Surrogate-model predictions

Task: estimate the estimated HSE06 result for one Mg atom in place of a host Si atom as a nearest neighbour of the Zr_Si substitutional defect in β-Si3N4 (remark: shallow levels aren't counted).
Answer: transition level above valence band (+1/0) 0.16 eV

Task: estimate the ML-predicted HSE06 result for interstitial Cr next to interstitial H in monoclinic HfO2.
Answer: binding energy of the neutral pair 2.16 eV

Q: What does surrogate HSE06 give for Pd occupying one Si site and Pt occupying one Si site on neighbouring sites in Si-I (remark: shallow levels aren't counted)?
A: The 0/-1 ionization level above the VBM is 0.83 eV.

Q: What does estimated HSE06 give for interstitially diffusing Ge in charge state 0 in InP (zinc-blende)?
A: The migration barrier is 0.83 eV.

Q: What does surrogate HSE06 give for C on O's site next to interstitial N in rutile GeO2 (remark: shallow levels aren't counted)?
A: The +1/0 transition level relative to the CBM (downward) is 1.11 eV.

Task: estimate the ML-estimated HSE06 result for a nearest-neighbor pair of a Na_Si substitution and a B_Si substitution in α-quartz SiO2 (remark: shallow levels aren't counted).
Answer: -1/-2 charge-state transition energy above the VBM 3.25 eV

Task: estimate the ML-estimated HSE06 result for substitutional Cl on the P sublattice next to interstitial Ga in zinc-blende GaP.
Answer: binding energy of the neutral pair 1.29 eV

Task: estimate the ML-predicted HSE06 result for N at an O site next to an extra, interstitial C atom in α-Al2O3.
Answer: binding energy (positive if they attract) (Fermi level at mid-gap) 1.97 eV

Task: estimate the ML-predicted HSE06 result for Ca replacing a Zn atom paired with a F interstitial in sphalerite ZnTe (remark: shallow levels aren't counted).
Answer: E(0/-1) − E_VBM 0.19 eV

Q: What does estimated HSE06 give for C at a site normally held by Ga paired with a single Zn atom replacing Ga at nearest-neighbour distance in beta-Ga2O3 (C2/m)?
A: The fixed-charge binding energy for C_Ga(+1) + Zn_Ga(-1) → C_Ga–Zn_Ga(0) is 0.74 eV.

Task: estimate the ML-HSE06 result for the Br interstitial in charge state -1 in La2O3 (P-3m1) (hexagonal).
Answer: migration enthalpy 0.93 eV

Q: What does ML-estimated HSE06 give for substitutional P on the O site adjacent to F on the O sublattice in monoclinic ZrO2 (remark: shallow levels aren't counted)?
A: The transition level above valence band (+2/0) is 2.34 eV.